Machine-learning estimates, not calculations

β-silicon carbide, O dopant on a C site next to an Ag dopant on a Si site (O_C–Ag_Si) by ML-hybrid DFT (HSE06) → binding energy ((Ag_Si–O_C)[-] formed from Ag_Si[2-] + O_C[+], energy released on pairing) 4.29 eV
ferroelectric orthorhombic hafnium oxide, N dopant on an O site next to an Ag dopant on a Hf site (N_O–Ag_Hf) by surrogate hybrid DFT (HSE06) → binding energy ((Ag_Hf–N_O)[4-] formed from Ag_Hf[3-] + N_O[-], energy released on pairing) -0.49 eV
α-Al2O3 (R-3c), Ag on Al's site next to C on O's site by ML-estimated hybrid DFT (HSE06) (remark: shallow levels aren't counted) → trap level Et − Ev (2+/3+) 1.71 eV
monoclinic gallium oxide, interstitial Ga next to a Ga-on-O antisite (Ga_i–Ga_O) by ML-estimated hybrid DFT (HSE06) (remark: shallow levels aren't counted) → trap level Et − Ev (0/2+) 3.88 eV